Predictions of a model fitted to DFT (not simulated directly):

- tetragonal OsBaRbO4 (I4mm): ML-DFT-HSE06 estimated electronic band gap 1.97 eV
- BeGaBTe2Se2 (I-4): ML-DFT-HSE06 estimated electronic band gap 2.09 eV